Ba₈PtIn₂ (C2/m); ML-r2SCAN; free-carrier plasma frequency 1.42 eV
Hf₃ScTi₃NbC₈ (Immm); ML-r2SCAN; free-carrier plasma frequency 3.42 eV
Lu7InNi4P8 (Pmm2); ML-r2SCAN; free-carrier plasma frequency 2.47 eV
ZrMn₆Fe₆ (Immm); ML-r2SCAN; free-carrier plasma frequency 1.98 eV
Ru₄AlGe₃ (R3); ML-r2SCAN; free-carrier plasma frequency 2.48 eV
SrAl₂SbGe (P4/nmm); ML-r2SCAN; free-carrier plasma frequency 4.58 eV
Y₈MnIn₃ (P6₃mc); ML-r2SCAN; free-carrier plasma frequency 1.08 eV
ordered CoSe₁.₅S₀.₅ (C2/m); ML-r2SCAN+rVV10; free-carrier plasma frequency 3.66 eV
La4OMo6 (P63mc); ML-r2SCAN; free-carrier plasma frequency 2.56 eV
RhPtZn₄ (C2/m); ML-r2SCAN; free-carrier plasma frequency 6.30 eV
ordered Na₀.₅Li₀.₅CuSb (P4̄3m); ML-r2SCAN; free-carrier plasma frequency 5.54 eV
Na₄CaPd₁₅ (P4/mmm); ML-r2SCAN; free-carrier plasma frequency 4.19 eV
D88 pentatitanium trisilicide; ML-r2SCAN, from the Fermi surface; directionally averaged Drude plasma energy 2.54 eV
Fe₂Pt₃Al (Fmmm); ML-r2SCAN; free-carrier plasma frequency 5.18 eV
U2Co2Ga (P4/mbm); ML-r2SCAN; free-carrier plasma frequency 2.49 eV
YMg14Ni (P63/mmc); ML-r2SCAN; free-carrier plasma frequency 3.78 eV